Estimated by a model fitted to DFT

1. 2H-tungsten(IV) sulfide [P6_3/mmc, #194], As_W-P_W pair: ML-HSE06 hybrid DFT binding energy for As_W′ + P_W′ ⇌ (As_W-P_W)′′ (positive = bound) -0.45 eV
2. monoclinic hafnium(IV) oxide [P2_1/c, #14], Li_Hf-Si_Hf pair: surrogate HSE06 hybrid DFT (remark: shallow levels aren't counted) (+1/0) level relative to the valence band maximum 0.75 eV
3. 2H-moly disulfide [P6_3/mmc, #194], As_Mo-Sn_Mo pair: ML-HSE06 hybrid DFT binding energy for As_Mo× + Sn_Mo× ⇌ (As_Mo-Sn_Mo)× (positive = bound) 0.4 eV
4. diamond cubic Si [Fd-3m], Se on Si's site next to interstitial vanadium (V, which isn't a vacancy): ML-HSE06 hybrid DFT binding energy for neutral defects (positive = bound) 1.23 eV
5. bixbyite yttrium sesquioxide [Ia-3, #206], interstitial chlorine diffusion, singly negative: ML-predicted r2SCAN meta-GGA migration barrier 1.57 eV
6. cubic diamond (carbon), Ti_C-Cr_i pair: ML-HSE06 hybrid DFT binding energy for Fermi energy at the conduction band edge (positive = bound) 2.13 eV
7. alpha-Al2O3 [R-3c], Zr on Al's site next to interstitial Cl: ML-estimated HSE06 hybrid DFT binding energy for Fermi energy at the conduction band edge (positive = bound) 0.87 eV
8. wurtzite beryllium monoxide [P6_3mc, #186], Si_Be-Si_Be pair: ML-HSE06 hybrid DFT binding energy for Fermi energy at the conduction band edge (positive = bound) -0.71 eV
9. HfZrO4 [Pc], As on Hf's site next to Ba on Zr's site, an ordered alloy: ML-estimated HSE06 hybrid DFT binding energy for Fermi energy at the conduction band edge (positive = bound) -0.28 eV
10. wurtzite GaN [P63mc], Sn on Ga's site next to interstitial C: ML-estimated HSE06 hybrid DFT binding energy for Sn_Ga• + C_i• ⇌ (Sn_Ga-C_i)•• (positive = bound) -0.65 eV
11. hexagonal lanthanum sesquioxide, Ba_La-Cu_i pair: ML-HSE06 hybrid DFT binding energy for Ba_La′ + Cu_i•• ⇌ (Ba_La-Cu_i)• (positive = bound) 0.4 eV
12. BAs [F-43m], Mn migration by the interstitial mechanism, zinc-blende, charge -1: estimated HSE06 hybrid DFT migration barrier 1.87 eV
13. B4 zinc monoxide, Li_Zn-Y_Zn pair: ML-predicted HSE06 hybrid DFT binding energy for Li_Zn′ + Y_Zn• ⇌ (Li_Zn-Y_Zn)× (positive = bound) 0.62 eV
14. cuprite (red copper oxide), Cl_O-Sn_Cu pair: ML-predicted HSE06 hybrid DFT binding energy for Cl_O• + Sn_Cu• ⇌ (Cl_O-Sn_Cu)•• (positive = bound) -0.87 eV
15. monoclinic zirconium(IV) oxide [P2_1/c, #14], Vac_O-Mn_i pair: surrogate HSE06 hybrid DFT (remark: shallow levels aren't counted) donor ionization energy (+1/0) 1.17 eV
16. zinc-blende gallium monoarsenide, Ba_Ga-Si_Ga pair: ML-estimated HSE06 hybrid DFT (remark: shallow levels aren't counted) (+2/+1) level relative to the valence band maximum 0.01 eV